Surrogate-model predictions

{"compound": "Ti(0001) deposited on O-ended delafossite-structured PtCoO₂(0001)", "method": "ML-r²SCAN+rVV10", "remark": "this method has passed no lab check, and failed one on pairs that react", "interface separation energy [J/m^2]": 6.8}
{"compound": "rhombohedral NaTmS₂(101̄4) covered by tetragonal Zr₃Te(100)", "method": "ML-r²SCAN+rVV10", "remark": "this method failed a lab check: work of separation", "work of separation per unit area [J/m^2]": 1.38}
{"compound": "orthorhombic Cs₂P₃(001) covered by hexagonal MgTe(101̄0)", "method": "ML-r²SCAN+rVV10", "work of separation per unit area [J/m^2]": 0.22}
{"compound": "hexagonal Ta₃AlC₂(0001) covered by Cu3Au-type PaIr₃(111)", "method": "ML-r²SCAN+rVV10", "work of separation per unit area [J/m^2]": 5.09}
{"compound": "I4/mmm Ca4As2O(001) on F-43m SiC(110)", "method": "ML-r²SCAN+rVV10", "work of separation per unit area [J/m^2]": 1.76}
{"compound": "W(110) deposited on δ-MoN-structured MoN(0001)", "method": "ML-r²SCAN+rVV10", "remark": "this method has passed no lab check, and failed one on pairs that react", "interface separation energy [J/m^2]": 4.92}
{"compound": "monoclinic NbTe₂(201̄) covered by orthorhombic Cu₂SnTe₃(101)", "method": "ML-r²SCAN+rVV10", "work of separation per unit area [J/m^2]": 0.45}
{"compound": "hexagonal ZnO(112̄0) covered by tetragonal Cr₅B₃(101)", "method": "ML-r²SCAN+rVV10", "remark": "this method failed a lab check: work of separation", "work of separation per unit area [J/m^2]": 2.78}
{"compound": "cubic V₃Si(100) covered by α-Pa(110)", "method": "ML-r²SCAN+rVV10", "work of separation per unit area [J/m^2]": 3.88}
{"compound": "rhombohedral CuGaO₂(011̄2) covered by α-Ti₃SiC₂(101̄2)", "method": "ML-r²SCAN+rVV10", "remark": "this method failed a lab check: work of separation", "work of separation per unit area [J/m^2]": 2.15}
{"compound": "rhombohedral NaScO₂(101̄4) covered by hexagonal AuSn(0001)", "method": "ML-r²SCAN+rVV10", "remark": "this method failed a lab check: work of separation", "work of separation per unit area [J/m^2]": 0.56}
{"compound": "cubic Fe(110) covered by monoclinic NbTe₂(101̄)", "method": "ML-r²SCAN+rVV10", "work of separation per unit area [J/m^2]": 1.78}
{"compound": "delafossite PtCoO₂(0001) covered by cubic YPt₃(111)", "method": "ML-r²SCAN+rVV10", "work of separation per unit area [J/m^2]": 5.02}
{"compound": "B₂₇-TiB(001) covered by cubic TaC(100)", "method": "ML-r²SCAN+rVV10", "work of separation per unit area [J/m^2]": 4.55}
{"compound": "cubic ErSb(100) covered by orthorhombic V₃B₄(001)", "method": "ML-r²SCAN+rVV10", "work of separation per unit area [J/m^2]": 2.98}
{"compound": "zinc-blende ZnTe(110) covered by tetragonal NbAs(101)", "method": "ML-r²SCAN+rVV10", "remark": "this method failed a lab check: work of separation", "work of separation per unit area [J/m^2]": 1.34}